Neural-network predictions for real and hypothetical materials (not simulated directly):

amorphous 92.3Ta2O5–7.7HfO2 (mol%) by ML-r²SCAN (remark: a learned potential made the glass) → static k value 19.2
C5H5N2CaO4 (P-1, triclinic) by ML-HSE → electronic dielectric constant 2.66
ScN (100)/MgGeP2 (110) by ML-r²SCAN+rVV10 with HSE06 band edges → band offset VBM(ScN) − VBM(MgGeP2) 0.01 eV
Re (0001)–α-In2Se3 monolayer (octahedral In down) interface by ML-r²SCAN+rVV10 → Wad (unrelaxed) 2.92 J m⁻²
amorphous Al80H10Ti5N5 (2.310 g/cc) by ML-r²SCAN+rVV10 (remark: a learned potential made the glass) → formation energy -0.02 eV per atom
InGaN2 (100) [wurtzite (11-20)]/Ta3N5 (110) by ML-r²SCAN+rVV10 with HSE06 band edges → band offset VBM(InGaN2) − VBM(Ta3N5) 0.06 eV
amorphous Mo53P26Ge14Lu7 by ML-r²SCAN (remark: a learned potential made the glass; the modulus is about 15% above a fully relaxed glass's) → Young's modulus E 162 GPa
amorphous S21Ga4Te75 by an ML model of a learned potential → ρ 5.27 g/cm3
KTaO3/BaSnO3 heterojunction (substrate: LaScO3(001)) by an ML model of a dielectric-dependent hybrid with spin–orbit coupling (remark: this method failed a lab check) → band offset VBM(KTaO3) − VBM(BaSnO3) 0.42 eV
La3Al4Ge6 (lanthanum aluminum germanide) (P-3m1, trigonal) by ML-GGA-PBEsol → elastic shear modulus 33.4 GPa
Ta2W9N18 (P-62m) by ML-r²SCAN → enthalpy of formation -0.56 eV per atom
CaSnO3/PbHf0.25Ge0.75O3 on SrTiO3(001) by an ML model of a dielectric-dependent hybrid with spin–orbit coupling (remark: this method failed a lab check) → band offset VBM(CaSnO3) − VBM(PbHf0.25Ge0.75O3) -1.58 eV